Machine-learning estimates, not calculations

estimated HSE06 gives the Al_Zr-W_Hf complex in HfZrO4 (Pc) (an ordered alloy) a charge-neutral pair binding energy of 2.8 eV.
ML-estimated HSE06 gives the first-neighbour pair formed by a vacancy left by a missing Si atom and interstitial Cu in Si-I a complex binding energy, v_Si(-2) + Cu_i(+1) → v_Si–Cu_i(-1) of 2.03 eV.
ML-HSE06 gives the S-on-As substitution in the first coordination shell of Al occupying one Ga site in zinc-blende GaAs a defect-pair binding energy for Al_Ga(0) + S_As(+1) → Al_Ga–S_As(+1) of 0.07 eV.
ML-estimated HSE06 predicts that S at a site normally held by As adjacent to the Zn_In substitutional defect in In0.5Ga0.5As, with In and Ga in alternate (001) planes (the real alloy is mostly random) has a pair binding energy (S_As(+1) + Zn_In(-1) → S_As–Zn_In(0)) of 0.4 eV.
ML-HSE06 predicts that a complex of substitutional Sn on the Hf sublattice and Zr at a Hf site in polar orthorhombic HfO2 has a binding energy (positive if they attract) (between neutral defects) of 0 eV.
surrogate HSE06 predicts that a complex of As substituting for Ga and an O atom at an interstitial site in beta-Ga2O3 (C2/m) has a binding energy evaluated at mid-gap of 0.11 eV.
surrogate HSE06 predicts that the first-neighbour pair formed by an extra Cu atom between lattice sites and one Sn atom in place of a host Zn atom in sphalerite ZnSe has a binding energy evaluated at the valence band's top of -0.7 eV.
estimated HSE06 gives a vacant Al site and one Li atom in place of a host Al atom side by side in corundum (Al2O3) a neutral-state association energy of 1.45 eV.
ML-predicted HSE06 gives a vacancy left by a missing N atom and one S atom in place of a host N atom on neighbouring sites in wurtzite GaN a charge-neutral pair binding energy of 1.04 eV.
ML-HSE06 predicts that an interstitial Fe atom immediately neighbouring H at an interstitial site in SiGe, ordered as zinc blende (the real alloy is random) has a binding energy (positive if they attract) (Fermi level at the valence band's top) of 0.08 eV.
ML-HSE06 predicts that the Ti_Ca-H_i complex in fluorite CaF2 has an energy lowering upon pairing, Ti_Ca(0) + H_i(-1) → Ti_Ca–H_i(-1) of 0.57 eV.
ML-predicted HSE06 predicts that Te on C's site next to interstitial O in cubic diamond (C) has a binding energy (positive if they attract) (Fermi level at the conduction band's bottom) of 2.27 eV.
ML-estimated HSE06 predicts that a Co interstitial beside substitutional O on the Si sublattice in 4H-SiC has a binding energy for O_Si(0) + Co_i(+1) → O_Si–Co_i(+1) of 1.71 eV.
surrogate HSE06 gives the Si_O-Ta_Ti pair in anatase TiO2 a neutral binding energy of 0.69 eV.
ML-predicted HSE06 predicts that a nearest-neighbor pair of an Al_i interstitial and a Nb atom occupying an Al site in 2H-AlN has a reaction energy gain for Nb_Al(+1) + Al_i(+1) → Nb_Al–Al_i(+2) of 1.4 eV.
ML-HSE06 predicts that a complex of Sn on the Si sublattice and an empty Si lattice site at nearest-neighbour separation in beta-Si3N4 (P63/m) has a binding energy (positive if they attract) (Sn_Si(0) + v_Si(0) → Sn_Si–v_Si(0)) of 0.92 eV.
ML-predicted HSE06 hybrid DFT gives vanadium at an interstitial site next to In incorporated on the Be sublattice in bromellite (BeO) an E_bind for neutral defects (> 0 is attractive) of 2.58 eV.
ML-estimated HSE06 gives a complex of a F_i interstitial and a Fe_i interstitial in Cu2O (Pn-3m) a binding energy with pair and constituents neutral of 2.23 eV.
ML-HSE06 predicts that Hf at a site normally held by Al next to As on the O sublattice in rhombohedral LaAlO3 has a binding energy of the complex formed via As_O(+3) + Hf_Al(+1) → As_O–Hf_Al(+4) of -0.27 eV.
ML-HSE06 gives a complex of calcium on the zirconium site and substitutional hafnium on the zirconium sublattice in monoclinic ZrO2 a defect-pair binding energy for Ca_Zr(0) + Hf_Zr(0) → Ca_Zr–Hf_Zr(0) of 0.02 eV.
ML-HSE06 gives a nearest-neighbor pair of S in place of one O atom and substitutional Ca on the Ga sublattice in InGaZnO4 (P2/m) (an ordered alloy) a binding energy (positive if they attract) (Ca_Ga(-1) + S_O(0) → Ca_Ga–S_O(-1)) of -0.06 eV.
ML-HSE06 gives Ge in place of one Si atom paired with interstitial Li in α-quartz SiO2 a neutral binding energy of 1.8 eV.
ML-predicted HSE06 predicts that Ni at a Sn site beside a Na atom occupying a Sn site in rutile SnO2 has a binding energy of the neutral pair of 1.35 eV.
ML-HSE06 gives Y on the Mo site next to substitutional Y on the Mo sublattice in bulk 2H-MoS2 a binding energy for Y_Mo(-2) + Y_Mo(-1) → Y_Mo–Y_Mo(-3) of -0.55 eV.